Estimates, from a fitted model

# ML-estimated θ_D [K]; ML-estimated highest phonon frequency [THz]; ML-estimated formation energy [eV/atom]
Li4PtEr is 219, 11.1, -0.41
La3N2O10 is 350, 39.8, -2.16
Ti3Si2Rh is 504, 13.4, -0.88
CoNb3.6Zr0.4Se8 is 265, 9.34, -0.98
SnAg2Cl4 is 130, 7.17, -0.83
Si2Ni8S is 414, 12.7, -0.43
La7Al3 is 179, 5.83, -0.31
EuPd5 is 256, 7.20, -0.40
ScPd5 (Cmmm) is 305, 7.51, -0.50
TmMg4Rh is 304, 9.05, -0.34
Ba0.7Eu0.3Ge3Pt is 248, 7.29, -0.66
GdCo2Sn2 (I4/mmm) is 274, 7.75, -0.40
PtCuC4N4 is 205, 71.3, 0.29
Hf2.6Ni2Sn0.4 is 288, 7.29, -0.57
Sc2AuPtBi2 is 212, 6.46, -0.82
Ti0.8F0.2Ga2 is 401, 9.66, -0.58
TbNi4Si2 is 419, 11.7, -0.70
SiPt2Rh is 277, 10.5, -0.58
Ca3.9Li2.6Sn2 is 302, 9.89, -0.58
Sr0.71As0.29Pb3 (P63/mmc) is 125, 3.84, -0.37
Lu2Al3B4Ni3 is 497, 21.3, -0.61
GaCdMg is 239, 6.86, -0.14
AlSBr (Pmmn) is 212, 16.1, -1.39
Ge3I2Mg3O14 is 380, 26.8, -1.86